Approximate values from a learned model for possibly hypothetical materials (not first-principles results):

ML-HSE06 run on Li2C6H4O8S2·2H2O (space group P-1) finished: predicted bandgap energy = 4.21 eV
ML-HSE06 run on Ta2Cr2O11 (space group R-3m) finished: predicted bandgap energy = 3.04 eV